Machine-learning estimates, not calculations

hexagonal Re(0001)/tetragonal TaAs(001) interface
functional: surrogate r²SCAN+rVV10
work of separation: 5.3 J/m²

P4/mmm MnIr(112) on P6/mmm TaB2(10-11)
functional: surrogate r²SCAN+rVV10
work of separation: 3.59 J/m²